# Properties predicted by machine learning for possibly hypothetical materials (not calculations)

formula & symmetry & system & functional & ω at 90% κ_ph accumulation [cm^-1] \\
\hline
cubic B3RhO6 & Ia-3 & at 300 K & ML-r2SCAN & 207 \\
Li2Er2B2TeO10 & P21/c & at 300 K & ML-r2SCAN & 129 \\
Ca4SnO5 & I4 & at 300 K & ML-r2SCAN & 241 \\
triclinic MgZnTeS & P1 & at 300 K & ML-r2SCAN & 78 \\
ZnMoSeO6 & P21212 & at 300 K & ML-r2SCAN+U+rVV10 & 243 \\
RbCuO & I4/mmm & at 300 K & ML-r2SCAN & 88 \\
Si(SeO3)2 & Pnnm & at 300 K & ML-r2SCAN & 193 \\
monoclinic Na2Mn2TiS6 & C2/m & at 300 K & ML-r2SCAN & 177 \\
ScSnWO6 & P42nm & at 300 K & ML-r2SCAN+U & 188 \\
triclinic BeDy2S4 & P1 & at 300 K & ML-r2SCAN & 94 \\
Sr8GdDy3Pa4O24 & P21/c & at 300 K & ML-r2SCAN & 162 \\
tetragonal CsKEu2Bi2 & P4mm & at 300 K & ML-r2SCAN & 61.5 \\
tetragonal Ag2MnSiSe4 & I-4 & at 300 K & ML-r2SCAN+rVV10 & 109 \\
Ba8Sc4Nb3AsO24 & P63/mmc & at 300 K & ML-r2SCAN & 237 \\
Cs2NaMnO4 & P21/m & at 300 K & ML-r2SCAN+U & 159 \\
cubic Pt2Ac2O7 & Fd-3m & at 300 K & ML-r2SCAN & 120 \\
rhombohedral BaCaZnBi2 & R-3m & at 300 K & ML-r2SCAN+rVV10 & 74.0 \\
orthorhombic zinc selenate & Pmn21 & at 300 K & ML-r2SCAN & 186 \\
rhombohedral PbMg(PO4)2 & R-3 & at 300 K & ML-r2SCAN+U & 224 \\
monoclinic RbSnP2S7 & C2 & at 300 K & ML-r2SCAN+rVV10 & 158 \\
Ba4LaNb4AsO18 & Imma & at 300 K & ML-r2SCAN & 286 \\
monoclinic copper(I) phosphate & C2/m & at 300 K & ML-r2SCAN & 255 \\
orthorhombic CaMgCd2As2H2 & Pmn21 & at 300 K & ML-r2SCAN & 131 \\
monoclinic Li3Mg2MoO6 & C2/m & at 300 K & ML-r2SCAN+U & 319 \\
Mn3TeO6 & R-3 & at 300 K & ML-r2SCAN & 149 \\
triclinic SrNiP2O7 & P-1 & at 300 K & ML-r2SCAN+U & 195 \\
orthorhombic Nd3TaO7 & Pnma & at 300 K & ML-r2SCAN & 206 \\
tetragonal Mg2CdMoN4 & I-42m & at 300 K & ML-r2SCAN & 164 \\
monoclinic MnHfS3 & P21/m & at 300 K & ML-r2SCAN & 118 \\
Rb2Ba2Ca3H12 & R-3 & at 300 K & ML-r2SCAN & 121 \\
tetragonal ScSnCrO6 & P42nm & at 300 K & ML-r2SCAN+U & 225 \\
orthorhombic CsTmZnSe3 & Cmcm & at 300 K & ML-r2SCAN+rVV10 & 105 \\